Please note that all values here are machine-learned estimates of the indicated method's results, not actual calculations or measurements. Some random noise has been added.

According to surrogate HSE06, the defect-pair binding energy (all species neutral, positive for attraction) for a defect pair in SiGe (F-43m) with substitutional In on the Ge site next to Ag on the Si sublattice equals 0.8 eV.
Using surrogate r2SCAN, we find that the work of separation (relaxed separated slabs minus the joined interface, per unit area, with the impurity on its preferred side) for NiAl(110) on rock salt-type TiC(110) with an amount of Mn equivalent to 1/4 ML trapped beneath the film (remark: not checked against measurements) is 2.9 J/m².
Question: For Te on the Si sublattice at the interface between Mg and Si(110) (remark: an idealized interface), what is the dopant segregation energy (positive if the dopant prefers the semiconductor interior to every interface site) in surrogate r2SCAN? Answer: -1.9 eV.
We report the surrogate r2SCAN relaxed work of separation (impurity left on the energetically preferred surface) for Pd(111) deposited over an amount of Cl equivalent to 0.78 ML on A-type sesquioxide-type La2O3(0001) (remark: not checked against measurements) as 1.4 J/m².
Surrogate r2SCAN relaxed work of separation for In(101) in contact with Hf-ended HfB2(0001) (aluminium diboride structure) across an interface containing C impurities at 3.9e14 cm⁻² (remark: not checked against measurements): 2.4 J/m2.
Our surrogate r2SCAN estimate of the relaxed separation work for an interface holding Cl at 3.6 atoms per nm² between W(110) and quartz-type SiO2(0001) (remark: not checked against measurements) is 0.12 J/m².
With exchange and correlation described by surrogate HSE06, the defect-pair binding energy (all species neutral, positive for attraction) for the first-neighbour pair formed by a vacant P site and the Sn-on-In substitution in zinc-blende InP is about 1.1 eV.
The surrogate HSE06 functional places the complex binding energy (sum of the two neutral formation energies minus that of the neutral pair) for a complex of Hf substituting for Ge and H on the Ge sublattice at nearest-neighbour separation in SiGe at 1.8 eV.
Turning to an extra Hf atom between lattice sites added to the AlV cluster in Ge (remark: all defects neutral), the surrogate HSE06 interstitial trapping energy amounts to 2.67 eV.
Surrogate r2SCAN bulk-to-interface segregation energy for one O atom in an interstitial position in the interfacial region of NiSi2/SiGe(001) (remark: an idealized interface): -0.5 eV.
Our surrogate r2SCAN+rVV10 estimate of the relaxed separation work for Be(0001) in contact with MoB2(10-14) (rhombohedral MoB2 structure) across an interface containing Si at 0.56 monolayer coverage (remark: this method has passed no lab check, and failed one on pairs that react) is 1.6 J/m2.
In the surrogate HSE06 description of Se at a site normally held by Ge in the first coordination shell of a substitutional P atom in Ge, the binding energy (energy released when two neutral defects form a neutral pair) is 1.0 eV.
